Q: What does ML-r²SCAN give for TaHf on amorphous Al2O3 (remark: a learned potential made the glass; this method failed a lab check)?
A: The effective work function is 3.70 eV.

Task: estimate the ML-r²SCAN result for an Os$_{3}$Sb gate on a-HfO$_{2}$ (remark: a learned potential made the glass; this method failed a lab check).
Answer: effective work function 4.58 eV